Estimated by a model fitted to DFT

β-Mo₂N(101)/tetragonal NbP(103) stack by ML-predicted r2SCAN+rVV10 => ideal work of separation (W_sep) 4.05 J/m2
cubic V₃Si(100)/rhombohedral TlErS₂(0001) stack by ML-predicted r2SCAN+rVV10 (remark: this method failed a lab check: work of separation) => ideal work of separation (W_sep) 1.17 J/m2